Machine-learning estimates, not calculations

ML-estimated HSE06 run on bixbyite Y2O3, Si occupying one Y site adjacent to Zn substituting for Y finished: binding energy when E_F lies at mid-gap = 0.82 eV
ML-predicted HSE06 run on β-Ga2O3, substitutional Ca on the Ga site paired with the Mo_Ga substitutional defect at nearest-neighbour distance finished: binding energy, neutral complex from neutral partners = 2.9 eV
ML-HSE06 run on zinc-blende InP [F-43m], lithium replacing an indium atom next to a fluorine interstitial (remark: shallow levels aren't counted) finished: position of the 0/-1 level above the VBM = 0.26 eV
estimated HSE06 run on monoclinic ZrO2 [P21/c], Se on the O sublattice adjacent to the Nb_Zr substitutional defect finished: complex binding energy with E_F at mid-gap = 0.27 eV
ML-estimated HSE06 run on TiO2 [I41/amd], Pd migration by the interstitial mechanism, anatase, charge +3 finished: rate-limiting migration barrier = 1.29 eV
ML-predicted HSE06 run on α-quartz GeO2 [P3121], Al_Ge-Ba_Ge pair finished: binding energy associated with Al_Ge(0) + Ba_Ge(0) → Al_Ge–Ba_Ge(0) = 1.69 eV
ML-estimated HSE06 run on HfZrO4 [Pc], nearest-neighbour pair of Al at a site normally held by Zr and substitutional W on the Hf site, an ordered alloy (remark: shallow levels aren't counted) finished: transition level below conduction band (+2/+1) = 4.9 eV
ML-predicted HSE06 run on beta-Si3N4 [P63/m], C on N's site next to Fe on Si's site finished: complex binding energy for total charge -2 = -0.9 eV
estimated HSE06 run on silicon, interstitial O atom next to a single Cu interstitial finished: binding energy at E_F = the valence band's top = 0.28 eV
ML-estimated HSE06 run on wurtzite BeO [P63mc], Ag on Be's site next to Li on Be's site (remark: shallow levels aren't counted) finished: thermodynamic 0/-1 level above the valence band = 1.45 eV
surrogate HSE06 run on Si2N2O [Cmc21], nearest-neighbour configuration of an interstitial H atom and the Ni_i defect finished: binding energy evaluated at the valence band's top = -1.17 eV
ML-estimated HSE06 run on wurtzite AlN [P63mc], complex of lutetium on the aluminum site and a tungsten atom occupying an aluminum site finished: pair binding energy (Lu_Al(0) + W_Al(+2) → Lu_Al–W_Al(+2)) = 0.12 eV
ML-HSE06 run on zinc-blende AlAs [F-43m], Cu on Al's site next to Zn on Al's site finished: equilibrium binding energy at mid-gap = -0.36 eV
ML-predicted HSE06 run on wurtzite GaN [P63mc], La substituting for Ga directly beside one Ga atom in an interstitial position (remark: shallow levels aren't counted) finished: transition level above valence band (+1/-1) = 3.17 eV
ML-predicted HSE06 run on wurtzite ZnO, H_i-Li_i pair finished: fixed-charge binding energy (q = 0) = -0.32 eV
ML-HSE06 run on 2H-MoS2 [P63/mmc], Ga_Mo substitution next to scandium at a molybdenum site finished: binding energy with the Fermi level at mid-gap = -0.23 eV
estimated HSE06 run on α-quartz SiO2, vacancy on the Si sublattice adjacent to a single Cr interstitial finished: defect-pair binding energy for v_Si(-4) + Cr_i(0) → v_Si–Cr_i(-4) = 2.37 eV
ML-predicted HSE06 run on monoclinic HfO2, Cu at a Hf site next to In replacing a Hf atom (remark: shallow levels aren't counted) finished: transition level above valence band (-2/-3) = 2.29 eV
ML-estimated HSE06 run on litharge-type SnO, complex of Zn at a Sn site and a Li_i interstitial (remark: shallow levels aren't counted) finished: 0/-1 level, VBM-referenced = 0.2 eV
ML-estimated HSE06 run on 4H-SiC, B_C-Pt_C complex finished: binding energy for B_C(0) + Pt_C(+2) → B_C–Pt_C(+2) = 1.2 eV
ML-HSE06 run on α-Al2O3 [R-3c], Se_O substitutional defect directly beside one O atom in an interstitial position finished: binding energy associated with Se_O(+2) + O_i(0) → Se_O–O_i(+2) = 1.54 eV
surrogate HSE06 run on alpha-Ge, nearest-neighbor pair of interstitial chlorine and phosphorus substituting for germanium finished: energy released by the reaction P_Ge(+1) + Cl_i(+1) → P_Ge–Cl_i(+2) = -0.05 eV
estimated HSE06 run on GaSb-I, substitutional Y on the Ga site and an empty Sb lattice site side by side (remark: shallow levels aren't counted) finished: CBM-referenced depth of ε(+1/-1) = 0.42 eV
ML-r2SCAN run on ZnS [F-43m], mobile interstitial La carrying total charge +3, zinc-blende finished: long-range migration barrier = 1.33 eV
ML-predicted HSE06 run on bixbyite Sc2O3, first-neighbour pair formed by one Ta atom in place of a host Sc atom and an interstitial F atom (remark: shallow levels aren't counted) finished: +2/+1 level relative to the VBM = 0.58 eV
surrogate HSE06 run on rock-salt MgO, lithium replacing a magnesium atom beside substitutional gallium on the oxygen sublattice finished: energy gain upon Ga_O(+5) + Li_Mg(-1) → Ga_O–Li_Mg(+4) = 3.25 eV
ML-predicted HSE06 run on alpha-CaF2, F monovacancy as a nearest neighbour of In on the Ca sublattice finished: complex binding energy for total charge -2 = 0.51 eV
ML-HSE06 run on InGaZnO4 [P2/m], S on O's site next to interstitial F, an ordered alloy finished: fixed-charge binding energy (q = -1) = 0.32 eV
ML-predicted HSE06 run on zinc-blende SiGe [F-43m], nearest-neighbour configuration of the Zn-on-Ge substitution and one Al atom in place of a host Ge atom, an ordered alloy (remark: shallow levels aren't counted) finished: -2/-3 thermodynamic level (from VBM) = 0.43 eV
ML-HSE06 run on In0.5Ga0.5As, with In and Ga in alternate (001) planes (the real alloy is mostly random), Cu on Ga's site next to Si on Ga's site (remark: shallow levels aren't counted) finished: ε(0/-1) − E_V = 0.09 eV
ML-r2SCAN run on ZnSe, La interstitial in charge state +3, zinc-blende finished: diffusion barrier = 1.31 eV